Values estimated by a neural network for real and hypothetical materials (not simulated directly)

| Formula | Theory | Remark | Ideal work of separation [J/m²] |
|---|---|---|---|
| P213 RuGe(110)/I-42d CuInS2(110) interface | ML-r2SCAN+rVV10 | this method failed a lab check | 1.5 |